Estimated by a model fitted to DFT

{"compound": "hexagonal NdGa2(10-12)/tetragonal Ta2Ni(110) interface", "method": "ML-predicted r²SCAN+rVV10", "work of separation [J/m²]": 3.64}
{"compound": "L21 Co2FeAl(100)/orthorhombic ThSe2(100) interface", "method": "ML-predicted r²SCAN+rVV10", "remark": "this method failed a lab check: work of separation", "work of separation [J/m²]": 2.19}
{"compound": "cubic NiMnSb(111)/hexagonal Sc5Ge3(0001) interface", "method": "ML-predicted r²SCAN+rVV10", "work of separation [J/m²]": 2.65}
{"compound": "cubic TiIr3(100)/cubic RbAu(100) interface", "method": "ML-predicted r²SCAN+rVV10", "remark": "this method failed a lab check: work of separation", "work of separation [J/m²]": 1.76}
{"compound": "Al3Sc(111) on MgCO3(10−14) (calcite structure)", "method": "ML-predicted r²SCAN+rVV10", "remark": "this method failed a lab check: a work of adhesion's change between two substrates", "work of separation [J/m²]": 0.5}
{"compound": "Fm-3m Cs2SnCl6(100) on P63mc CuI(10-10)", "method": "ML-predicted r²SCAN+rVV10", "work of separation [J/m²]": 0.21}
{"compound": "P-3m1 Ta2C(0001) on Fm-3m K2O(111)", "method": "ML-predicted r²SCAN+rVV10", "remark": "this method failed a lab check: work of separation", "work of separation [J/m²]": 0.66}
{"compound": "cubic GaAs(110)/chalcopyrite CaGeN2(110) interface", "method": "ML-predicted r²SCAN+rVV10", "work of separation [J/m²]": 0.7}
{"compound": "CsCl-type TbZn(100)/tetragonal W5Si3(100) interface", "method": "ML-predicted r²SCAN+rVV10", "work of separation [J/m²]": 3.74}
{"compound": "Fm-3m PbSe(100) on Fm-3m NaI(100)", "method": "ML-predicted r²SCAN+rVV10", "work of separation [J/m²]": 0.46}
{"compound": "Pb(111) on MoB2(01−12) (rhombohedral MoB2 structure)", "method": "ML-predicted r²SCAN+rVV10", "remark": "this method has passed no lab check, and failed one on pairs that react", "work of separation [J/m²]": 1.98}
{"compound": "hexagonal Hf(0001)/pyrite-type PdSb2(111) interface", "method": "ML-predicted r²SCAN+rVV10", "work of separation [J/m²]": 3.18}
{"compound": "Fm-3m SrO(100) on Pnma SrCaGe(001)", "method": "ML-predicted r²SCAN+rVV10", "work of separation [J/m²]": 0.64}
{"compound": "Pnma Ru2Si(001) on I41md NbAs(103)", "method": "ML-predicted r²SCAN+rVV10", "work of separation [J/m²]": 2.98}
{"compound": "Fe(110) on LaAlO3(10−10)", "method": "ML-predicted r²SCAN+rVV10", "remark": "this method failed a lab check: a work of adhesion's change between two substrates", "work of separation [J/m²]": 1.27}
{"compound": "R-3c Zr3O(10-11) on C2/m CoGe(100)", "method": "ML-predicted r²SCAN+rVV10", "work of separation [J/m²]": 3.69}